Output of a DFT surrogate for materials that may not exist (not simulated directly)

Ca5As3H (P63/mcm) | ML-r²SCAN and r²SCAN+rVV10 | Δn: 0.106